Estimates for ideal, clean interfaces

hexagonal Ta2GaC(0001) on a cubic ScRh3(110) substrate
functional: surrogate r2SCAN+rVV10
ideal work of separation (W_sep): 5.74 J/m²

Fm-3m Ni(100) on Pnma Pt2Ge3(201)
functional: surrogate r2SCAN+rVV10
ideal work of separation (W_sep): 3.73 J/m²

monoclinic Pt6Si5(001) on a rhombohedral Ba2BiSbO6(10-14) substrate
functional: surrogate r2SCAN+rVV10
remark: this method failed a lab check: work of separation
ideal work of separation (W_sep): 1.61 J/m²

Au(111) on TiSi-ended Ti5Si3(0001) (Mn5Si3 structure)
functional: surrogate r2SCAN+rVV10
remark: this method has passed no lab check, and failed one on pairs that react
separation work: 2.58 J/m²

cubic Ca3SnO(100) on a tetragonal HgCdTe2(001) [zincblende (100)] substrate
functional: surrogate r2SCAN+rVV10
ideal work of separation (W_sep): 1.09 J/m²

Cmc21 Mg2PN3(100) on F-43m GaN(100)
functional: surrogate r2SCAN+rVV10
ideal work of separation (W_sep): 1.78 J/m²

cubic ZrCoBi(110) on a cubic La2Zr2O7(110) substrate
functional: surrogate r2SCAN+rVV10
ideal work of separation (W_sep): 1.1 J/m²

cubic Li2AgSb(100) on a cubic Ge(100) substrate
functional: surrogate r2SCAN+rVV10
ideal work of separation (W_sep): 1.31 J/m²

cubic HfN(100) on a monoclinic La2SiO5(010) substrate
functional: surrogate r2SCAN+rVV10
remark: this method failed a lab check: work of separation
ideal work of separation (W_sep): 1.28 J/m²

cubic Au(110) on a cubic CeO2(110) substrate
functional: surrogate r2SCAN+rVV10
remark: this method failed a lab check: work of separation
ideal work of separation (W_sep): 0.95 J/m²

tetragonal VNi3(101) on a cubic Ta(110) substrate
functional: surrogate r2SCAN+rVV10
ideal work of separation (W_sep): 5.17 J/m²

orthorhombic Rb2Se3(110) on a trigonal CaI2(0001) substrate
functional: surrogate r2SCAN+rVV10
ideal work of separation (W_sep): 0.16 J/m²

VN(110) covered by Ce(001)
functional: surrogate r2SCAN+rVV10
remark: this method has passed no lab check, and failed one on pairs that react
separation work: 3.68 J/m²

Fd-3m C(110) on R-3m BaTiF6(10-10)
functional: surrogate r2SCAN+rVV10
ideal work of separation (W_sep): 0.29 J/m²

cubic CoAl(110) on a cubic Co2MnGa(111) substrate
functional: surrogate r2SCAN+rVV10
ideal work of separation (W_sep): 4.33 J/m²

hexagonal WB2(10-12) on an orthorhombic CaAg(001) substrate
functional: surrogate r2SCAN+rVV10
ideal work of separation (W_sep): 2.38 J/m²

orthorhombic NiSi(001) on an orthorhombic NbB(001) substrate
functional: surrogate r2SCAN+rVV10
ideal work of separation (W_sep): 3.99 J/m²

monoclinic TaSb2(001) on an orthorhombic PtF4(110) substrate
functional: surrogate r2SCAN+rVV10
remark: this method failed a lab check: work of separation
ideal work of separation (W_sep): 4.32 J/m²

cubic TiPtSn(110) on a tetragonal InGaSb2(100) [zincblende (110)] substrate
functional: surrogate r2SCAN+rVV10
ideal work of separation (W_sep): 2.23 J/m²

hexagonal Ru(10-11) on a cubic ZrN(100) substrate
functional: surrogate r2SCAN+rVV10
ideal work of separation (W_sep): 3.25 J/m²

cubic Ta(111) on a monoclinic GaTe(20-1) substrate
functional: surrogate r2SCAN+rVV10
remark: this method failed a lab check: work of separation
ideal work of separation (W_sep): 1.73 J/m²

orthorhombic InSbS3(001) on a hexagonal BaAgP(0001) substrate
functional: surrogate r2SCAN+rVV10
ideal work of separation (W_sep): 0.8 J/m²

orthorhombic AlInN2(110) [wurtzite (10-10)] on a tetragonal NiF2(101) substrate
functional: surrogate r2SCAN+rVV10
ideal work of separation (W_sep): 1.04 J/m²

cubic ZnSe(100) on a cubic LiF(100) substrate
functional: surrogate r2SCAN+rVV10
ideal work of separation (W_sep): 0.37 J/m²